| Crystal | Space group | Theory | Bulk elastic modulus [GPa] |
|---|---|---|---|
| monoclinic BiAgSc₂BaSe₆ | P2₁/m, no. 11 | ML-r²SCAN+rVV10 | 54 |
| orthorhombic Sn₄Ag₃Ca₂ | Fmmm, no. 69 | ML-r2SCAN | 56 |
| cubic GaAlMo | F4̄3m, no. 216 | ML-r²SCAN+rVV10 | 142 |
| rhombohedral Hf₃N₂ | R3̄c, no. 167 | ML-PBEsol | 231 |
| rhombohedral Zr₆ScSi₄B₂Ir₆Pd₅ | R3̄m, no. 166 | ML-r2SCAN | 202 |
| LaVTe3 | Pnma | ML-r2SCAN | 54 |
| orthorhombic Tl₄S₃Se | Pbam, no. 55 | ML-r²SCAN+rVV10 | 32.5 |
| tetragonal Cu₃Hf₅ | P4/ncc, no. 130 | ML-PBEsol | 131 |
| Rb3KCu2Ti3Se8 | R-3m | ML-r2SCAN | 43.3 |
| triclinic Cr₇RbO₁₆ | P1, no. 1 | ML-r2SCAN | 40.2 |
| orthorhombic Sc₃SbO₆ | Pnma, no. 62 | ML-r²SCAN+rVV10 | 138 |
| rhombohedral W₃V₃Si₂ | R32, no. 155 | ML-r²SCAN+rVV10 | 264 |
| orthorhombic YMg₄LiK₆Sb₂As₄ | C222, no. 21 | ML-r²SCAN+rVV10 | 27.9 |
| hexagonal InPuZn₆ | P6̄m2, no. 187 | ML-r2SCAN | 74 |
| PdInGe2 | P21/m | ML-r2SCAN | 84 |
| ZrMoO4 | I41md | ML-r2SCAN | 229 |